Machine-learning estimates, not calculations

{"formula": "tetragonal TaRu(101) grown on cubic Mo(110)", "xc": "ML-r2SCAN+rVV10", "work of separation [J/m²]": 5.9}
{"formula": "tetragonal Hf₂Si(101) grown on orthorhombic LaRh(010)", "xc": "ML-r2SCAN+rVV10", "work of separation [J/m²]": 2.3}
{"formula": "trigonal Te(10-10) grown on tetragonal YPO₄(100)", "xc": "ML-r2SCAN+rVV10", "work of separation [J/m²]": 0.3}
{"formula": "Pd(001)/W₂C(101) stack", "xc": "ML-r2SCAN+rVV10", "remark": "this method has passed no lab check, and failed one on pairs that react", "work of separation [J/m²]": 4.4}
{"formula": "Nb(110)/TaN-terminated Ta₂N(11−21) stack", "xc": "ML-r2SCAN+rVV10", "remark": "this method has passed no lab check, and failed one on pairs that react", "work of separation [J/m²]": 4.2}
{"formula": "orthorhombic Pd₂B(010) grown on trigonal SnS₂(0001)", "xc": "ML-r2SCAN+rVV10", "remark": "this method failed a lab check: work of separation", "work of separation [J/m²]": 1.1}
{"formula": "cubic YPt₃(111) grown on rhombohedral CaSnF₆(11-20)", "xc": "ML-r2SCAN+rVV10", "remark": "this method failed a lab check: work of separation", "work of separation [J/m²]": 1.3}
{"formula": "cubic HoAs(100) grown on tetragonal Sn(110)", "xc": "ML-r2SCAN+rVV10", "work of separation [J/m²]": 0.9}
{"formula": "cubic MgRh₂O₄(100) grown on cubic PbS(100)", "xc": "ML-r2SCAN+rVV10", "work of separation [J/m²]": 1.6}
{"formula": "I4/mmm OsAl2(001) on Pca21 ZrO2(100)", "xc": "ML-r2SCAN+rVV10", "work of separation [J/m²]": 2}
{"formula": "monoclinic Ba₂ZnO₃(001) grown on tetragonal AgAlTe₂(101)", "xc": "ML-r2SCAN+rVV10", "work of separation [J/m²]": 1.2}
{"formula": "tetragonal Ta₃B₂(111) grown on cubic BaMoO₃(100)", "xc": "ML-r2SCAN+rVV10", "work of separation [J/m²]": 3.3}
{"formula": "cubic PbTe(100) grown on trigonal GeO₂(01-11)", "xc": "ML-r2SCAN+rVV10", "work of separation [J/m²]": 1.1}
{"formula": "orthorhombic TiB(210) grown on orthorhombic RuGa₂(010)", "xc": "ML-r2SCAN+rVV10", "remark": "this method failed a lab check: work of separation", "work of separation [J/m²]": 3.9}
{"formula": "cubic ScPt₃(100) grown on rhombohedral Ca₂AsI(10-14)", "xc": "ML-r2SCAN+rVV10", "remark": "this method failed a lab check: work of separation", "work of separation [J/m²]": 1.9}
{"formula": "Pm-3m FeRh(110) on Fd-3m LaRh2(110)", "xc": "ML-r2SCAN+rVV10", "work of separation [J/m²]": 3.6}